Output of a DFT surrogate for known or invented materials.

Ca(001) coating on Sr<sub>2</sub>TiO<sub>4</sub>(001) (K2NiF4 structure)
functional: ML-r2SCAN+rVV10 with HSE06 band edges
φ<sub>Bn</sub>: -0.26 eV

Rb2Ca5P2H6 (Cc)
functional: ML-HSE
predicted band gap: 2.79 eV

Li<sub>2</sub>Hf<sub>3</sub>O<sub>6</sub>(O<sub>2</sub>) (Cmcm)
functional: ML-HSE
static relative permittivity: 12.8

BaZrSe3 (P63)
functional: ML-HSE06 with spin-orbit coupling where it matters, averaged at 300 K, over all directions
average hole effective mass (HSE06): 0.56 m_0

Sm<sub>3</sub>(BO<sub>3</sub>)S<sub>3</sub> (P-1)
functional: ML-HSE
remark: 4f levels left out
predicted band gap: 2.43 eV

PdZr<sub>3</sub>O<sub>8</sub> (R-3c)
functional: ML-r2SCAN+U+rVV10
predicted band gap: 1.96 eV

BiCuF<sub>5</sub> (C2/c)
functional: ML-HSE
high-frequency dielectric constant ε<sub>∞</sub>: 2.62

Bi<sub>2</sub>Se<sub>3</sub> monolayer in contact with TiS<sub>2</sub>
functional: ML-r2SCAN+rVV10
rigid work of separation: 0.25 J/m²

Y<sub>5</sub>Ge<sub>3</sub> (P6<sub>3</sub>/mcm)
functional: ML-r²SCAN
plasma frequency: 1.66 eV

Cs2SI6 (Fm-3m)
functional: ML-r2SCAN+rVV10
effective mass of electrons: 0.29 m_0

YPdIn (P-62m), neutral Pd vacancy, Pd-rich
functional: ML-r²SCAN
defect formation energy: 1.90 eV

amorphous Nb44Ge27W21Si8 oxide
functional: ML-r2SCAN+rVV10
remark: a learned potential made the glass
formation energy E<sub>f</sub>: -2.39 eV/atom